Approximate values: calculated results with some random noise added.

Within the approximate DFT-r2SCAN approximation, the interface segregation energy E$_{seg}$ with respect to bulk Ge for an interstitial Li atom at the GaAs-on-Ge(001) interface (0.78 x 10^14 cm^-2) takes the value about -0.08 eV.
As for Zn in place of Ge or Si at the interface of Si0.5Ge0.5 on Si(110) (1.19×10¹⁴ per cm²) (remark: the alloy is an ordered stand-in), the interface segregation energy E$_{seg}$ with respect to bulk Si with approximate DFT-r2SCAN comes out at -0.4 eV.
Based on approximate DFT-r2SCAN, the E$_{seg}$ (relative to bulk Si$_{0.75}$Ge$_{0.25}$) for substitutional B on Ge or Si sites at the Si/Si$_{0.75}$Ge$_{0.25}$(001) heterointerface (1.66 x 10^14 cm^-2) (remark: the alloy is an ordered stand-in) is estimated at -0.01 eV.
Result for Mn in place of Ga or In at the interface of In0.5Ga0.5As on InP(001) (1.43×10¹⁴ per cm²), approximate DFT-r2SCAN level, E$_{seg}$ (relative to bulk In$_{0.5}$Ga$_{0.5}$As): about 0.00 eV.
For a system consisting of Na in an interfacial interstitial site of the Ge-on-Si(001) heterostructure (1.69 x 10^14 cm^-2), the approximate DFT-r2SCAN interface segregation energy E$_{seg}$ with respect to bulk Si is -0.32 eV.
For S in place of As at the interface of Al0.5Ga0.5As on GaAs(001) (0.78×10¹⁴ per cm²), we find the approximate DFT-r2SCAN E$_{seg}$ (relative to bulk GaAs) to be about -0.1 eV.
The approximate DFT-HSE06 prediction for the E$_{seg}$ (relative to bulk In$_{0.25}$Ga$_{0.75}$N) of bismuth substituted for nitrogen at the interface of In$_{0.25}$Ga$_{0.75}$N grown on GaN(0001) (2.85 x 10^14 cm^-2) is about -0.08 eV.
What does approximate DFT-r2SCAN give for the E$_{seg}$ (relative to bulk Si$_{0.75}$Ge$_{0.25}$) of an interstitial F atom at the Si$_{0.75}$Ge$_{0.25}$-on-Si(110) interface (1.19 x 10^14 cm^-2) (remark: the alloy is an ordered stand-in)? 0.07 eV.
For Mg substituting for Ge or Si at the Si$_{0.5}$Ge$_{0.5}$/Si(110) heterointerface (1.19 x 10^14 cm^-2) (remark: another sort of site lies lower; the alloy is an ordered stand-in), the E$_{seg}$ (relative to bulk Si$_{0.5}$Ge$_{0.5}$) at the approximate DFT-r2SCAN level of theory is 0.0 eV.
With the approximate DFT-r2SCAN functional, the E$_{seg}$ (relative to bulk Si$_{0.5}$Ge$_{0.5}$) for an interstitial Li atom at the Si$_{0.5}$Ge$_{0.5}$-on-Si(111) interface (0.65 x 10^14 cm^-2) (remark: the alloy is an ordered stand-in) works out to about 0.0 eV.
Modelling phosphorus substituted for arsenic at the interface of AlAs grown on GaAs(001) (0.78 x 10^14 cm^-2) with approximate DFT-r2SCAN, one finds that the E$_{seg}$ (relative to bulk GaAs) is -0.15 eV.
Modelling Li as an interstitial at the interface of Ge on Si0.25Ge0.75(001) (1.59×10¹⁴ per cm²) (remark: the alloy is an ordered stand-in) with approximate DFT-r2SCAN, one finds that the E$_{seg}$ (relative to bulk Si$_{0.25}$Ge$_{0.75}$) is 0.07 eV.
